A fitted model's guesses for materials that may not exist:

In2GeO2 in Immm
functional: ML-vdW-DF-cx
enthalpy of formation: -1.0 eV/atom

SrTi3Al5Pd3Ru2 in Immm
functional: ML-r²SCAN
enthalpy of formation: -0.7 eV/atom

Sr2In3As3 (strontium indium arsenide) in #71
functional: ML-r2SCAN+rVV10
enthalpy of formation: -0.7 eV/atom

LuLaZnB3C3Bi in #146
functional: ML-r²SCAN
enthalpy of formation: -0.5 eV/atom

CaIr2Zn3 intermetallic in #63
functional: ML-r²SCAN
enthalpy of formation: -0.4 eV/atom

V2IrO7 in Pc
functional: ML-r2SCAN+rVV10
enthalpy of formation: -2.0 eV/atom

RaAgAmSe3 (radium silver americium selenide) in #12
functional: ML-r2SCAN+rVV10
enthalpy of formation: -1.6 eV/atom

Y7AlS5 (yttrium aluminum sulfide) in #63
functional: ML-r²SCAN
enthalpy of formation: -1.8 eV/atom

NaMg5Ni2O8 (sodium magnesium nickel oxide) in #166
functional: ML-r2SCAN+U
enthalpy of formation: -2.4 eV/atom

Hg4In5O (mercury indium oxide) in #12
functional: ML-r2SCAN+rVV10
enthalpy of formation: -0.2 eV/atom

In8Ga8Sn7As in Amm2
functional: ML-r²SCAN
enthalpy of formation: 0.1 eV/atom

AgDy2N3Ge4 in #115
functional: ML-r²SCAN
enthalpy of formation: -0.6 eV/atom